Surrogate-model predictions

estimated HSE06 hybrid DFT predicts that a substitutional Sc impurity at the Hf site neighboring a substitutional Lu impurity at the Hf site in ferroelectric orthorhombic HfO2 (remark: shallow levels aren't counted) has a donor ionization energy (+1/0) of 5.55 eV. surrogate HSE06 hybrid DFT predicts that Y on Sn's site next to interstitial Mn in alpha-SnO (P4/nmm) has a pairing energy (energy cost of separating the pair) for Y_Sn⁺¹ + Mn_i⁺¹ + e⁻ ⇌ (Y_Sn–Mn_i)⁺¹ of -0.03 eV. ML-estimated HSE06 hybrid DFT predicts that a missing Ga atom neighboring a missing Ga atom in InGaZnO4 (P2/m) (modeled as an ordered alloy) (remark: shallow levels aren't counted) has a (−3/−5) CTL below the CBM of 0.32 eV. ML-predicted HSE06 hybrid DFT predicts that Be on Ga's site next to interstitial O in wurtzite GaN (P63mc) (remark: shallow levels aren't counted) has a (+1/0) CTL above the VBM of 0.61 eV. ML-predicted HSE06 hybrid DFT gives the N interstitial neighboring an O substitutional in diamond (C) (remark: shallow levels aren't counted) a (0/−1) CTL below the CBM of 1.41 eV. estimated HSE06 hybrid DFT gives the Fe interstitial neighboring a P substitutional in diamond cubic Si (Fd-3m) (remark: shallow levels aren't counted) a (+2/+1) CTL above the VBM of 0.28 eV. ML-predicted HSE06 hybrid DFT gives As on N's site next to As on N's site in BN (F-43m) a pairing energy (energy cost of separating the pair) for As_N⁺¹ + As_N⁺¹ ⇌ (As_N–As_N)⁺² of 0.79 eV. estimated r2SCAN meta-GGA predicts that C migration by the interstitial mechanism in ZnSe (F-43m) (zinc-blende, charge +2) has a migration barrier of 0.83 eV. ML-estimated r2SCAN meta-GGA gives vacancy-mediated In diffusion on the C sublattice in TaC (Fm-3m) (rock-salt) a migration barrier of 4.71 eV. surrogate HSE06 hybrid DFT predicts that a substitutional Re impurity at the Al site neighboring a substitutional Ge impurity at the Al site in α-Al2O3 has a pairing energy (energy cost of separating the pair) for Ge_Al⁺¹ + Re_Al⁺³ ⇌ (Ge_Al–Re_Al)⁺⁴ of -1.39 eV. ML-predicted r2SCAN meta-GGA predicts that I hopping between interstitial positions in ZrO2 (P2_1/c) (monoclinic, 1+ charge state) has a migration barrier of 1.87 eV. ML-estimated r2SCAN meta-GGA gives vacancy-mediated Se diffusion on the N sublattice in Si3N4 (P6_3/m) (β-phase, 2+ charge state) a migration barrier of 5.07 eV.